Estimated by a model fitted to DFT

[estimated HSE06] HfZrO4 (Pc), substitutional In on the Hf site paired with one P atom in place of a host Zr atom at nearest-neighbour distance, an ordered alloy: defect-pair binding energy for In_Hf(0) + P_Zr(+1) → In_Hf–P_Zr(+1) = 0.54 eV
[ML-r2SCAN] ZnTe, Pd interstitial [0], zinc-blende: migration barrier = 0.42 eV
[ML-estimated HSE06 hybrid DFT] CdTe (cadmium telluride), O interstitial next to the vanadium interstitial (remark: shallow levels aren't counted): trap level E_t − E_v (2+/1+) = 0.46 eV
[surrogate HSE06] monoclinic ZrO2, oxygen on the zirconium site next to a sodium interstitial (remark: shallow levels aren't counted): +2/+1 ionization level above the VBM = 1.29 eV
[ML-estimated HSE06] 3C-SiC (F-43m), Be on Si's site next to Bi on Si's site (remark: shallow levels aren't counted): transition level for +1/0 relative to the VBM = 0.01 eV
[estimated HSE06] Si2N2O (Cmc21), N at a site normally held by O as a nearest neighbour of an empty Si lattice site (remark: shallow levels aren't counted): transition level below conduction band (-1/-2) = 3.2 eV
[ML-estimated r2SCAN] Y3Al5O12 (Ia-3d), interstitial Fe diffusion, garnet, charge +1: migration barrier = 0.55 eV
[surrogate HSE06] α-Al2O3, complex of a Cu atom at an interstitial site and a Cu_i interstitial: complex binding energy for total charge +5 = -1.57 eV
[ML-estimated HSE06] bixbyite Sc2O3, Sb on Sc's site next to interstitial H: binding energy in the neutral charge state = 1.81 eV
[estimated HSE06] polar orthorhombic HfO2, F on O's site next to Mo on Hf's site: binding energy (positive if they attract) (F_O(+1) + Mo_Hf(-4) → F_O–Mo_Hf(-3)) = 1.15 eV
[estimated HSE06] silicon, C_i defect with interstitial Co as its nearest neighbour (remark: shallow levels aren't counted): depth of the +1/0 level below the CBM = 0.61 eV
[ML-HSE06] wurtzite AlN, Ni_Al-Si_Al complex: stabilization energy of the pair in Ni_Al(-1) + Si_Al(+1) → Ni_Al–Si_Al(0) = 0.56 eV